Surrogate-model predictions

| crystal | method | remark | work of separation [J/m²] |
|---|---|---|---|
| cubic V3Sb(100)/monoclinic ScTaO4(110) interface | surrogate r2SCAN+rVV10 | this method failed a lab check: work of separation | 1.95 |
| cubic NiSi2(110)/cubic Mg2Sn(110) interface | surrogate r2SCAN+rVV10 | this method failed a lab check: work of separation | 1.43 |
| cubic PdAs2(111)/cubic BaF2(111) interface | surrogate r2SCAN+rVV10 | this method failed a lab check: work of separation | 0.64 |
| tetragonal In(101)/trigonal MgBe2N2(10-11) interface | surrogate r2SCAN+rVV10 | this method failed a lab check: work of separation | 0.42 |
| Fm-3m YPo(100) on Fm-3m Cu(111) | surrogate r2SCAN+rVV10 | - | 1.65 |
| hexagonal Hf5Ge3(10-10)/tetragonal ZnSnP2(110) interface | surrogate r2SCAN+rVV10 | this method failed a lab check: work of separation | 2.77 |
| P63/mmc Be(0001) on Fm-3m ThN(100) | surrogate r2SCAN+rVV10 | - | 2.26 |
| orthorhombic RbO(013)/tetragonal Bi2OS2(001) interface | surrogate r2SCAN+rVV10 | - | 0.2 |
| orthorhombic Sn2S3(001)/orthorhombic PbCl2(001) interface | surrogate r2SCAN+rVV10 | - | 0.25 |
| cubic Sc3InN(100)/cubic YSb(100) interface | surrogate r2SCAN+rVV10 | - | 2.37 |
| hexagonal Zr(10-10)/orthorhombic PtGeSe(100) interface | surrogate r2SCAN+rVV10 | this method failed a lab check: work of separation | 3.35 |
| cubic Li(100)/tetragonal TaMoN(001) interface | surrogate r2SCAN+rVV10 | - | 1.5 |
| cubic HfC(100)/cubic C(100) interface | surrogate r2SCAN+rVV10 | this method failed a lab check: work of separation | 2.01 |
| tetragonal CoPt(100)/cubic Nb3Te(111) interface | surrogate r2SCAN+rVV10 | - | 4.87 |
| tetragonal MnPt(110)/orthorhombic PtGe(001) interface | surrogate r2SCAN+rVV10 | - | 2.77 |
| cubic FeRh(110)/cubic CdS(110) interface | surrogate r2SCAN+rVV10 | this method failed a lab check: work of separation | 1.57 |
| cubic Ba3SnO(110)/cubic SrTl(110) interface | surrogate r2SCAN+rVV10 | - | 0.73 |
| cubic NbIr3(110)/cubic YPtSb(110) interface | surrogate r2SCAN+rVV10 | this method failed a lab check: work of separation | 3.76 |
| trigonal Ta2C(01-11)/cubic Li(111) interface | surrogate r2SCAN+rVV10 | - | 1.98 |
| Cmcm CaPtO3(110) on Fm-3m ZrO2(110) | surrogate r2SCAN+rVV10 | - | 2.55 |
| orthorhombic CaZrO3(010)/cubic RbAu(110) interface | surrogate r2SCAN+rVV10 | - | 0.61 |
| W5Si3(101) covered by Ag(001) | surrogate r2SCAN+rVV10 | this method has passed no lab check, and failed one on pairs that react | 2.5 |
| P63/mmc Zr2InN(0001) on P6/mmm ThNi2(10-10) | surrogate r2SCAN+rVV10 | - | 4.58 |
| tetragonal ZnIn2Se4(100)/cubic Cu3VSe4(100) interface | surrogate r2SCAN+rVV10 | - | 0.52 |